Surrogate-model predictions

formula, theory, remark, work of separation [J m⁻²]
tetragonal Fe2B (001)/tetragonal Zr3Si (100) interface, surrogate r²SCAN+rVV10, -, 3.81
Fm-3m TaC(100) on F-43m CdTe(100), surrogate r²SCAN+rVV10, this method failed a lab check: work of separation, 0.88